Estimates from a network trained on simulations for possibly hypothetical materials (not simulated directly):

cubic GaAs(111)B on an orthorhombic GeS(100) substrate was studied in ML-r2SCAN+rVV10 (remark: this method failed a lab check), where its work of interfacial separation equals 0.55 J/m2.
P63/mmc Zn(0001) on I4/mmm Ba2PbO4(001) was studied in ML-r2SCAN+rVV10 (remark: this method failed a lab check), where its work of interfacial separation equals 0.96 J/m2.
Within ML-r2SCAN+rVV10, Fd-3m Ti2C(111) on I4/mmm Ba2HfS4(001) (remark: this method failed a lab check) is found to have a work of interfacial separation of 1.81 J/m2.
Within ML-r2SCAN+rVV10, orthorhombic Sb2S3(100) on an orthorhombic SrGd2O4(100) substrate (remark: this method failed a lab check) is found to have a work of interfacial separation of 0.64 J/m2.
Pm-3m AuZn(110) on P-3m1 SrMg2Bi2(10-11) was studied in ML-r2SCAN+rVV10 (remark: this method failed a lab check), where its work of interfacial separation equals 1.03 J/m2.
Within ML-r2SCAN+rVV10, tetragonal CoPt(101) on a scheelite-type SrZnF4(001) substrate (remark: this method failed a lab check) is found to have a work of interfacial separation of 0.79 J/m2.
monoclinic InGa3N4(010) [wurtzite (11-20)] on an orthorhombic W2C(101) substrate was studied in ML-r2SCAN+rVV10 (remark: this method failed a lab check), where its work of interfacial separation equals 3.36 J/m2.
orthorhombic LaYO3(100) on a trigonal Ge2As2Te5(0001) substrate was studied in ML-r2SCAN+rVV10 (remark: this method failed a lab check), where its work of interfacial separation equals 0.40 J/m2.
tetragonal Nb5Si3(110) on a rhombohedral YOF(0001) substrate was studied in ML-r2SCAN+rVV10 (remark: this method failed a lab check), where its work of interfacial separation equals 0.77 J/m2.
Within ML-r2SCAN+rVV10, orthorhombic Al2TiO5(010) on a bcc Mo(110) substrate, lattice match 2 (remark: this method failed a lab check) is found to have a work of interfacial separation of 2.06 J/m2.
hexagonal WS2(0001) on a cubic YMg(110) substrate, lattice match 2 was studied in ML-r2SCAN+rVV10 (remark: this method failed a lab check), where its work of interfacial separation equals 1.13 J/m2.
Within ML-r2SCAN+rVV10, cubic K2SnCl6(100) on a cubic PbSe(100) substrate (remark: this method failed a lab check) is found to have a work of interfacial separation of 0.21 J/m2.
tetragonal PaAs2(001) on a monoclinic AlGa3N4(010) [wurtzite (11-20)] substrate was studied in ML-r2SCAN+rVV10 (remark: this method failed a lab check), where its work of interfacial separation equals 1.39 J/m2.
Within ML-r2SCAN+rVV10, bcc Na(100) on a pyrite-type PdAs2(100) substrate (remark: this method failed a lab check) is found to have a work of interfacial separation of 1.38 J/m2.
Within ML-r2SCAN+rVV10, monoclinic Zn3Mo2O9(001) on an orthorhombic SiS2(010) substrate (remark: this method failed a lab check) is found to have a work of interfacial separation of 0.30 J/m2.
orthorhombic SrSn(010) on a cubic HfO2(111) substrate was studied in ML-r2SCAN+rVV10 (remark: this method failed a lab check), where its work of interfacial separation equals 0.59 J/m2.